Surrogate-model predictions

crystal, symmetry, system, functional, remark, result
beta-Si3N4, P63/m, As on N's site next to S on N's site, ML-HSE, shallow levels aren't counted, transition level above valence band (+2/+1) 0.7 eV
β-Ga2O3, C2/m, interstitial F next to interstitial O, surrogate HSE, shallow levels aren't counted, transition level above valence band (+1/0) 0.98 eV